rhombohedral Au3K2RbAs2 (R-3m); ML-r2SCAN+rVV10; vibrational free energy (298 K) -69 meV/atom
tetragonal Li4AsH (I4_1/a); ML-r²SCAN; vibrational free energy (298 K) 43 meV/atom
orthorhombic VU2Ba4S12 (Pna2_1); ML-r²SCAN; vibrational free energy (298 K) -25 meV/atom
Ba2HfVO6 (I4/mmm); ML-r2SCAN+U; vibrational free energy (298 K) 23 meV/atom